Neural-network predictions for real and hypothetical materials:

compound & symmetry & functional & remark & result \\
\hline
interface of Al$_x$Ga$_{1-x}$N (x = 0.1875) with In$_x$Al$_{1-x}$N (x = 0.1875), (0001) orientation, at the in-plane lattice constant of In$_{0.1875}$Al$_{0.8125}$N & - & ML-HSE06+SOC & this method failed a lab check & ΔE$_v$ (first layer relative to the second layer) 0.2 eV \\
amorphous Hf76Al16Zr8 oxynitride with 50% N & - & ML-r²SCAN+rVV10 & a learned potential made the glass & mass per unit volume 8.9 g/cm³ \\
V$_2$O$_3$(SeO$_4$)$_2$ & No. 15 & ML-r2SCAN & - & hole effective mass m$_p$* 7 m_e \\
AlF$_3$ & No. 167 & ML-r2SCAN & - & average linear thermal expansion coefficient at room temperature 18 ppm/°C \\
Sc$_2$Co$_3$Si$_4$ & No. 64 & ML-r2SCAN & - & ΔE$_f$ -0.7 eV atom⁻¹ \\
B$_2$Te$_2$S & No. 166 & ML-rev-vdW-DF2 & - & ΔE$_f$ 0.0 eV atom⁻¹ \\
P63/mmc Ti3Al(0001) on I41/a NbO2(100) & - & ML-r²SCAN+rVV10 & this method failed a lab check & ideal work of separation (W$_{sep}$) 3.2 J m-2 \\
I-42m Cu2ZnGeSe4(101) on I41/amd TaBO4(110) & - & ML-r²SCAN+rVV10 with HSE06 band edges & - & ΔE$_v$ (film relative to the substrate) 3.9 eV \\
melt-quenched amorphous Si$_{0.63}$Sc$_{0.3}$Ta$_{0.07}$O$_{1.885}$ & - & ML-r2SCAN & a learned potential made the glass & energy of formation per atom -3.1 eV atom⁻¹ \\
Ca3Al on amorphous Al2O3 & - & ML-r2SCAN & a learned potential made the glass & work per unit area to separate the interface without relaxation 2.8 J m-2 \\
interface of β-Al$_{1.25}$In$_{0.5}$Ga$_{0.25}$O$_3$ with β-Ga$_2$O$_3$, (010) orientation, at the in-plane lattice constant of β-Al$_{0.25}$In$_{0.25}$Ga$_{1.5}$O$_3$ & - & an ML model of a dielectric-dependent hybrid+SOC & this method failed a lab check & ΔE$_c$ (second layer relative to the first layer) -0.4 eV \\
Ca5P3H & P63/mcm & ML-r2SCAN & - & ε$_{inf}$ 8.0 \\
TiN & P-6m2 & ML-r2SCAN & - & predicted bandgap energy 0.0 eV \\
Mg$_{0.5}$Si$_{0.5}$O$_{1.09}$N$_{0.27}$ in contact with 4H-SiC & - & ML-r²SCAN with hybrid band edges & a learned potential made the glass; this method failed a lab check & conduction-edge offset (barrier for electrons) 1.5 eV \\
GeC & No. 160 & ML-r²SCANh & - & ε(0) 10 \\
Ni$_3$ZnGaGe & No. 187 & ML-r2SCAN & - & plasma energy 5.6 eV \\